formula	method	remark	static dielectric constant
a-La0.78Si0.22O1.61	ML-DFT-r2SCAN	a learned potential made the glass	21
a-As0.28Sb0.72	ML-DFT-r2SCAN	a learned potential made the glass	35
a-Ge0.67Bi0.33O1.835	ML-DFT-r2SCAN	a learned potential made the glass	12
HfO2–BaO–La2O3–Al2O3 glass (46.7 mol% HfO2, 33.5 mol% BaO, 16.8 mol% La2O3, 3 mol% Al2O3)	ML-DFT-r2SCAN	a learned potential made the glass	18
a-Ge0.62Mg0.25Nb0.13O1.815	ML-DFT-r2SCAN	a learned potential made the glass	9
amorphous As57Zn25Hf18 oxide	ML-DFT-r2SCAN	a learned potential made the glass	11
a-Hf0.81Al0.16Sr0.03O1.89	ML-DFT-r2SCAN	a learned potential made the glass	17
a-SiAlBOxNy (Si:Al:B = 66:23:11, O:N = 63:37)	ML-DFT-r2SCAN	a learned potential made the glass	6.2
amorphous Hf80Sr20 oxide	ML-DFT-r2SCAN	a learned potential made the glass	17
amorphous Al63Ba27K10 oxide	ML-DFT-r2SCAN	a learned potential made the glass	10
a-Sc0.62Si0.38O1.69	ML-DFT-r2SCAN	a learned potential made the glass	12
amorphous Hf96Ti4 oxynitride with 31% N	ML-DFT-r2SCAN	a learned potential made the glass	23
a-Lu0.66Hf0.15Al0.13Ga0.06O1.575	ML-DFT-r2SCAN	a learned potential made the glass	15
a-Hf0.64La0.28Al0.08O1.82	ML-DFT-r2SCAN	a learned potential made the glass	20
a-Si0.79Al0.14Ge0.07O1.93	ML-DFT-r2SCAN	a learned potential made the glass	4.2
amorphous Ge21As27Te52	ML-DFT-r2SCAN	a learned potential made the glass	22
a-Zn0.69Mg0.24Zr0.07O1.07	ML-DFT-r2SCAN	a learned potential made the glass	13
a-Al0.91Si0.09O1.545	ML-DFT-r2SCAN	a learned potential made the glass	8
a-Hf0.46Ta0.38Al0.16O2.11	ML-DFT-r2SCAN	a learned potential made the glass	17
a-Si0.55Ti0.2Mg0.15Al0.1O1.8	ML-DFT-r2SCAN	a learned potential made the glass	7.1
a-B0.43Al0.25Si0.23La0.09O1.615	ML-DFT-r2SCAN	a learned potential made the glass	6.2
amorphous Al61Si39 oxynitride with 48% N	ML-DFT-r2SCAN	a learned potential made the glass	9
amorphous Ge37Si20Te43	ML-DFT-r2SCAN	a learned potential made the glass	20
a-Ga0.77P0.23O1.73	ML-DFT-r2SCAN	a learned potential made the glass	9